Na3Ga2P3O12 [Ia-3d, #230] | ML-r2SCAN | electronic permittivity: 2.8
Ge2GdAg (1 1 1) [Fm-3m, #225] | ML-r²SCAN+rVV10 | surface energy: 1.0 J/m2
In0.5625Ga0.4375As0.25P0.75–Zn0.8125Mg0.1875Se heterointerface on a (001) GaAs substrate | ML-HSE06+SOC (remark: this method failed a lab check) | electron barrier from the first layer into the second: 0.2 eV
SnMg2SiAs4 [I-4, #82], tin-site chromium (CrSn) | ML-r²SCAN+rVV10 with HSE06 band edges (remark: further charges may be stable) | transition level above valence band (0/-1): 1.1 eV
ThN(110) deposited on Sr2NBr(10-11), coincidence cell 2 | ML-r²SCAN+rVV10 with HSE06 band edges (remark: this method failed a lab check) | electron barrier: 0.7 eV
amorphous LuPrO3 deposited on SiGe3 | ML-r²SCAN with hybrid band edges (remark: a learned potential made the glass; this method failed a lab check; 4f levels left out) | electron barrier: 2.4 eV
NiGa2CaCsGe [P4/mbm, #127] | ML-r²SCAN, quasi-harmonic to first order | mean linear thermal expansion at 300 K by r2SCAN: 21 10⁻⁶/K
TmEr2S3N [Pnma, #62] | ML-r2SCAN (remark: 4f levels left out) | estimated band gap: 1.8 eV
crystalline Y/amorphous Al2O3, interfacial oxygen 7 nm⁻² | ML-r2SCAN (remark: a learned potential made the glass) | unrelaxed work of separation: 3.2 J/m²
largely disordered PbTa/amorphous HfSiO4, interfacial oxygen 4.5 nm⁻² | ML-r2SCAN (remark: a learned potential made the glass) | unrelaxed work of separation: 1.2 J/m²
Ga5PdTh [P4/mmm, #123] | ML-r2SCAN | energy of formation: -0.5 eV/atom
Rb2AgAuCl6 [I4/mmm] | ML-r²SCAN+rVV10 | hole mass: 0.4 m_e